Estimated by a model fitted to DFT

Calcium replacing gallium adjacent to silicon replacing gallium in beta-gallium oxide was studied in ML-estimated HSE (remark: shallow levels aren't counted), where its transition level above valence band (+1/0) equals 0.53 eV.

A copper substitutional adjacent to vanadium in an interstitial position in diamond (carbon) was studied in ML-estimated HSE (remark: shallow levels aren't counted), where its transition level above valence band (+1/0) equals 1.87 eV.